Estimates, from a fitted model

For each compound: ML-estimated bandgap [electron volts]; ML-estimated thermal conductivity [W m⁻¹ K⁻¹]; ML-estimated highest phonon frequency [cm⁻¹]
Cs2Sn3As2S10 2.38, 0.73, 420
SrCs2SiSe4 3.13, 0.59, 438
Cu1.7Ag0.3ZnSnSe4 (#82) 0.98, 2.21, 238
Al0.54Ga0.46N 4.63, 43.3, 764
Ga0.98Al0.02P 2.27, 45.7, 393
Sn0.68Cd0.32Se 0.83, 0.61, 157
EuHg3(SCl2)2 2.32, 0.53, 330
Dy4SnS4O4 (#12) 2.19, 1.82, 569
InP0.4N0.6 0.68, 24.5, 526
KAg3Pt2S5 1.14, 0.82, 370
Pbca Pt0.02Pd0.98Se2 0.53, 13.5, 272
Cs2PbI6 1.69, 0.329, 143
GeH6C2Se (#92) 4.03, 2.32, 2810
Al0.36Tl2In0.64GaTe4 1.00, 0.406, 289
tantalum trioxide (TaO3) 3.75, 6.7, 967
Cs2Mg0.9Fe0.1Ge3Se8 1.88, 0.68, 344